Surrogate-model predictions

{"compound": "wurtzite GaN", "system": "Ga monovacancy in the first coordination shell of Y on the Ga sublattice", "method": "ML-estimated HSE06", "binding energy in the neutral charge state [eV]": 0.57}
{"compound": "beta-SiC", "system": "Cu_i interstitial paired with interstitial F", "method": "estimated HSE06", "binding energy, neutral complex from neutral partners [eV]": 3.14}
{"compound": "HfO2", "space_group": "Pca21", "system": "nearest-neighbor pair of a C interstitial and Ta in place of one Hf atom", "method": "surrogate HSE06", "energy lowering upon pairing, Ta_Hf(-5) + C_i(-2) → Ta_Hf–C_i(-7) [eV]": -0.06}
{"compound": "HfZrO4", "space_group": "Pc", "system": "vacancy on the Zr sublattice immediately neighbouring the As-on-O substitution, an ordered alloy", "method": "estimated HSE06", "neutral-state association energy [eV]": 6.89}
{"compound": "diamond cubic Si", "space_group": "Fd-3m", "system": "N replacing a Si atom paired with Pd at a Si site", "method": "ML-estimated HSE06", "binding energy with the Fermi level at the valence band's top [eV]": 1.09}
{"compound": "α-Al2O3", "space_group": "R-3c", "system": "Te occupying one O site with substitutional Sb on the Al site as its nearest neighbour", "method": "ML-estimated HSE06", "complex binding energy, Sb_Al(-2) + Te_O(0) → Sb_Al–Te_O(-2) [eV]": 1.05}
{"compound": "wurtzite AlN", "system": "Cl_N-S_N pair", "method": "estimated HSE06", "binding energy for E_F pinned at mid-gap [eV]": -0.95}
{"compound": "bixbyite In2O3", "system": "vacancy left by a missing O atom directly beside a single Be interstitial", "method": "surrogate HSE06", "binding energy (Fermi level at mid-gap) [eV]": -1.27}